Estimated by a model fitted to DFT

According to ML-r2SCAN+rVV10, titanium(0001) on tantalum monoboride (101) (remark: this method has passed no lab check, and failed one on pairs that react) has a work of separation of 4.93 J/m². At the ML-r2SCAN+rVV10 level, osmium(0001) on zirconium silicate (100) (remark: this method failed a lab check: a work of adhesion's change between two substrates) shows a work of separation of 0.89 J/m². At the ML-r2SCAN+rVV10 level, Be(0001) on Ta2C(0001) (anti-CdI2 structure) (remark: this method has passed no lab check, and failed one on pairs that react) shows a work of separation of 4.64 J/m². According to ML-r2SCAN+rVV10, cubic SrHg(110) on top of cubic barium zirconate (100) (remark: this method failed a lab check: work of separation) has a work of separation of 1.47 J/m².